ML-r²SCAN+rVV10 predicts that the (20-21) surface of Zr16C8Te7I [P-6m2] has a vacuum work function of 3.61 eV.
ML-r²SCAN+U predicts that FeNbO2F4 [#5] has a ΔEf of -2.86 eV atom⁻¹.
ML-r²SCAN+rVV10 with HSE06 band edges gives Amm2 KNbO3(010) on Pnma TlAgTe(100) a ΔEv (KNbO3 relative to TlAgTe) of -3.17 eV.
an ML model of the study of a defect (r²SCAN+rVV10, against HSE06's band edges) predicts that a H interstitial in CsPt2Se3 [#166] (remark: further charges may be stable) has a defect formation energy for a midgap Fermi level, minimized over the allowed atomic chemical potentials of 1.59 eV.
ML-HSE gives Ac3GaO6 [#88] a high-frequency dielectric constant of 3.75.
an ML model of the study of a defect (r²SCAN, against HSE06's band edges) predicts that a Li interstitial in Zn2Ga2O5 [#194] (remark: further charges may be stable) has a defect formation energy for a midgap Fermi level, minimized over the allowed atomic chemical potentials of -0.06 eV.
ML-r²SCAN+U and HSE06 gives Sr4MnRuO8 [#65] a static εr of 19.3.
ML-r²SCAN predicts that IrRhC2O6 [#57] (temperature: 300) has an isotope-pure κph at T = 300 K, averaged over directions (BTE, r2SCAN) of 18.3 W/mK.
ML-r²SCAN predicts that lanthanum orthochromite (LaCrO3) [#62] has an estimated Eg of 2.50 eV.
ML-r²SCAN predicts that the (221) surface of SrCd4Sn2 [#136] has a vacuum work function of 3.87 eV.
ML-r²SCAN gives Ba2Ca2La3In2Pd10Au3 [#187] a modulus of rigidity of 26.0 GPa.
ML-HSE predicts that K2UI2Br4 [Cc] has an estimated Eg of 2.93 eV.